* amorphous (La2O3)0.399(ZrO2)0.601: ML-r²SCAN+rVV10 (remark: a learned potential made the glass) density (d) 5.92 g/cm³
* amorphous ZrO2–Al2O3–BaO (83.5 mol% ZrO2, 9.9 mol% Al2O3, 6.6 mol% BaO): ML-r²SCAN+rVV10 (remark: a learned potential made the glass) density (d) 5.14 g/cm³
* amorphous Fe53Ti24B23 (at.%): ML-DFT-r2SCAN (remark: a learned potential made the glass) density (d) 6.35 g/cm³
* amorphous Y59Mg23Co18 (at.%): ML-DFT-r2SCAN (remark: a learned potential made the glass) density (d) 4.33 g/cm³
* amorphous In2O3–WO3–ZrO2 (70.9 mol% In2O3, 20.5 mol% WO3, 8.5 mol% ZrO2): ML-r²SCAN+rVV10 (remark: a learned potential made the glass) density (d) 6.89 g/cm³
* Si0.93Al0.07OxNy glass (N/(N+O) = 0.68): ML-r²SCAN+rVV10 (remark: a learned potential made the glass) density (d) 2.90 g/cm³
* amorphous B56Hf44 oxynitride with 33% N: ML-r²SCAN+rVV10 (remark: a learned potential made the glass) density (d) 6.13 g/cm³
* amorphous Sb23Te30Se17S30 (at.%): ML-r²SCAN+rVV10 (remark: a learned potential made the glass) density (d) 4.82 g/cm³
* amorphous Sn36Hf32In18Zn14 oxide: ML-r²SCAN+rVV10 (remark: a learned potential made the glass) density (d) 7.51 g/cm³
* amorphous Si0.7Mg0.3O0.68N0.68: ML-r²SCAN+rVV10 (remark: a learned potential made the glass) density (d) 2.85 g/cm³
* amorphous Si33Ge23Te44: ML-r²SCAN+rVV10 (remark: a learned potential made the glass) density (d) 4.55 g/cm³
* amorphous Ni59Si41 oxynitride with 32% N: ML-r²SCAN+rVV10 (remark: a learned potential made the glass) density (d) 3.97 g/cm³